| formula | symmetry | method | mean electron effective mass [m_e] |
|---|---|---|---|
| TaAlSe₄ | C2/m | ML-DFT-r2SCAN | 0.4 |
| ZrPdO₃ | C2 | ML-DFT-r2SCAN | 1.3 |
| La₆Sb₄Te₂SeO₁₂ | P1̄ | ML-DFT-r2SCAN | 0.6 |
| H22C20S3N3O10 | P-1 | ML-HSE06 with spin-orbit coupling where it matters | 8 |
| ZrTe₄Br | P1̄ | ML-r2SCAN+rVV10 | 0.5 |
| AgAl5Se4S4 | P-42m | ML-DFT-r2SCAN | 0.4 |
| VAg₂F₇ | C2/c | ML-DFT-r2SCAN | 11 |
| Al₃HoCl₁₂ | P3₁12 | ML-r2SCAN+rVV10 | 16 |
| C₈H₁₀Li₂N₆O₄Cr | C2/c | ML-r2SCAN+rVV10 | 20 |
| Cd₂Mn₈NaBa₃As₉ | R3̄ | ML-DFT-r2SCAN | 1.3 |
| bismuth disulfide (BiS₂) | P2₁ | ML-r2SCAN+rVV10 | 0.4 |
| Ba₃B₂C₃Br₄O₁₈ | P4₁22 | ML-DFT-r2SCAN | 3 |
| La3ThS7 | Imm2 | ML-r2SCAN+rVV10 | 0.7 |
| YCsTe₃O₈ | R3̄ | ML-DFT-r2SCAN | 2.3 |
| NaK₂Cl₄ | P4/mmm | ML-r2SCAN+rVV10 | 6 |
| Sc₂RbCsC₄O₁₂ | P6₃mc | ML-DFT-r2SCAN | 1.9 |